LaAs3O9 (space group C2221)
functional: ML-r²SCAN
electron band mass: 0.6 m_0

Re in Cu at 450 K
functional: ML-r²SCAN
GB segregation free energy: -0.3 eV

CuPd(110)/CaZrO3(001)
functional: ML-r2SCAN+rVV10 with HSE06 band edges
ΦBn: 2.3 eV

Fd-3m La2Hf2O7(110)/Pm-3m CsPbCl3(100) heterointerface
functional: ML-r2SCAN+rVV10 with HSE06 band edges
valence band lineup (La2Hf2O7 measured from CsPbCl3): -2.1 eV

In5Mg3 (space group Cmmm, No. 65), (010) slab
functional: ML-r²SCAN
electron work function: 3.9 eV

FLa3Mo4O16 (space group P-1, No. 2)
functional: ML-r²SCAN
bulk modulus B0: 70 GPa

Tm2Mn2Sn (space group P42/mnm)
functional: ML-r²SCAN
ρ(300 K): 121 uOhm cm

CsTaB2O6 (space group Pmn21), W on Ta's site, in the growth that favours it most
functional: ML-r2SCAN with HSE06 band edges
remark: further charges may be stable
defect formation energy at mid-gap: -0.4 eV

B3La2Na3O9 (space group Amm2, No. 38)
functional: ML-r²SCAN
static dielectric constant κ: 12

Cr10InK3O20 (space group P4/mcc, No. 124), neutral potassium vacancy (VK), K-rich
functional: ML-r2SCAN+U
E_form: 3.2 eV

crystalline WZrN2/amorphous ZrO2 stack, with 7 O/nm² at the interface
functional: ML-r²SCAN
remark: a learned potential made the glass
unrelaxed interfacial separation energy per unit area: 4.3 J/m^2

C10H14O3 (space group P2_1, No. 4)
functional: ML-r²SCAN
electronic dielectric permittivity εel (r2SCAN meta-GGA): 2.5

Ta2Se on SiGe(110)
functional: ML-r²SCAN
interfacial energy σ: 0.5 J/m^2

Ir3Cu3Ga8 (space group P63cm), (11-20) surface
functional: ML-r²SCAN
electron work function: 4.5 eV

As2Ca2Ge (space group P2_1/c, No. 14), (011) slab
functional: ML-r2SCAN+rVV10
surface energy γ: 0.8 J/m^2

Ca2Co12P7 (space group P-6, No. 174), (10-10) slab
functional: ML-r²SCAN
electron work function: 3.6 eV